| Crystal | Space group | Functional | Phonon contribution to the Helmholtz free energy (T = 600 K) [meV per atom] |
|---|---|---|---|
| SrAs2O6 | C2/c, monoclinic | ML-r2SCAN meta-GGA | -40 |
| VZnC | P-3, trigonal | ML-r2SCAN meta-GGA | -59 |
| Ba4SrZr5O15 | R-3m, rhombohedral | ML-r2SCAN meta-GGA | -92 |
| Rb2NiAs2 | Cmcm, orthorhombic | ML-r2SCAN meta-GGA | -224 |